Properties predicted by machine learning (not first-principles results)

Crystal	Space group	Method	Distance to the next valence band of its spin [eV]
K₃Rb₁₂Mn₄Cl₂₃	I4/mmm	ML-r²SCAN+U+rVV10	0.004
Re₂TeSe₂S	P1̄	ML-r²SCAN+rVV10	0.124
Rb6Gd2Ti3W3O21	P21/c	ML-r2SCAN	0.000
CaZrGeIrO8	P1	ML-r2SCAN	0.050